Estimated by a model fitted to DFT

formula & method & remark & ideal work of separation (W_sep) [J m⁻²] \\
\hline
C2/m TaSb2(10-1) on P21/m MoTe2(001) & ML-r2SCAN+rVV10 & - & 0.34 \\
P63/mcm Zr5Si3(0001) on P63/mmc ScTe(10-10) & ML-r2SCAN+rVV10 & - & 1.44 \\
hexagonal Ti(0001) on top of rhombohedral NaHF₂(112̄0) & ML-r2SCAN+rVV10 & this method failed a lab check: work of separation & 0.91 \\
Fm-3m Mg2Sn(110) on P42/mnm SnO2(100) & ML-r2SCAN+rVV10 & - & 1.91 \\
P63/mmc Ti2AlC(0001) on P42/mnm TaO2(101) & ML-r2SCAN+rVV10 & - & 3.29 \\
P6/mmm YCu5(0001) on Fm-3m ThGe(100) & ML-r2SCAN+rVV10 & - & 2.35 \\
WC-type ZrTe(101̄0) on top of zinc-blende ZnTe(110) & ML-r2SCAN+rVV10 & this method failed a lab check: work of separation & 0.22 \\
Fm-3m Ir(100) on Fm-3m Co(100) & ML-r2SCAN+rVV10 & - & 5.17 \\